C10H11ClO4S(2 0 -1) (P2_1, #4) / an ML model of the study of adsorption in HSE06+D4 (starting from r²SCAN's structures) / adsorption energy of H by HSE06+D4 0.66 eV